# Approximate values from a learned model for real and hypothetical materials (not first-principles results)

With ML-r²SCAN+rVV10, we obtain for a-Si<sub>20.8</sub>Zr<sub>8.1</sub>B<sub>8.5</sub>Al<sub>5.1</sub>O<sub>16.7</sub>N<sub>40.9</sub> (remark: a learned potential made the glass) an E of 165 GPa.